Learned estimates of DFT results for real and hypothetical materials (not calculations)

[ML-r2SCAN] ordered Ba0.5Sr0.5Bi4Sb2O12 in P-1, triclinic: mean linear CTE at 300 K = 9.0 ×10⁻⁶ K⁻¹
[ML-r2SCAN] Ba2AlAg3As2SeS9 in C2: mean linear CTE at 300 K = 15.0 ×10⁻⁶ K⁻¹
[ML-r²SCAN, quasi-harmonic to first order] TaVSr2 in R-3m, rhombohedral: direction-averaged linear expansion coefficient α_L(300 K) computed with the r2SCAN functional = 14.2 ×10⁻⁶ K⁻¹
[ML-r²SCAN, quasi-harmonic to first order] TaTi9Nb4C11 in C2/m: direction-averaged linear expansion coefficient α_L(300 K) computed with the r2SCAN functional = 5.2 ×10⁻⁶ K⁻¹
[ML-r²SCAN, quasi-harmonic to first order] SrBO3 in Pnma, orthorhombic: direction-averaged linear expansion coefficient α_L(300 K) computed with the r2SCAN functional = 10.3 ×10⁻⁶ K⁻¹
[ML-r²SCAN, quasi-harmonic to first order] Hf2TiW2 in P4/mbm, tetragonal: direction-averaged linear expansion coefficient α_L(300 K) computed with the r2SCAN functional = 6.1 ×10⁻⁶ K⁻¹
[ML-r²SCAN, quasi-harmonic to first order] Nb3Pt in Pm-3n: direction-averaged linear expansion coefficient α_L(300 K) computed with the r2SCAN functional = 6.7 ×10⁻⁶ K⁻¹
[ML-r²SCAN, quasi-harmonic to first order] Ta3CoB3 in Cmcm, orthorhombic: direction-averaged linear expansion coefficient α_L(300 K) computed with the r2SCAN functional = 5.4 ×10⁻⁶ K⁻¹
[ML-r²SCAN, quasi-harmonic to first order] NaZr4N5 in I4/m, tetragonal: direction-averaged linear expansion coefficient α_L(300 K) computed with the r2SCAN functional = 7.8 ×10⁻⁶ K⁻¹
[ML-r²SCAN, quasi-harmonic to first order] LiTi5Sb3 in P63/mcm, hexagonal: direction-averaged linear expansion coefficient α_L(300 K) computed with the r2SCAN functional = 11.4 ×10⁻⁶ K⁻¹
[ML-r2SCAN] Nb11Ru in Immm: mean linear CTE at 300 K = 6.9 ×10⁻⁶ K⁻¹
[ML-r²SCAN, quasi-harmonic to first order] AgCd2ZnF8 in P-1, triclinic: direction-averaged linear expansion coefficient α_L(300 K) computed with the r2SCAN functional = 15.2 ×10⁻⁶ K⁻¹